| formula | space group | case | method | remark | result |
|---|---|---|---|---|---|
| Ga4CrGe | P4/mmm | (001) facet | ML-r²SCAN | - | γ_surf 0.69 J/m2 |
| crystalline V3Al/amorphous zirconia, with 4.5 interfacial O atoms per nm² | - | - | ML-r²SCAN | a learned potential made the glass | unrelaxed Wad 3.19 J/m2 |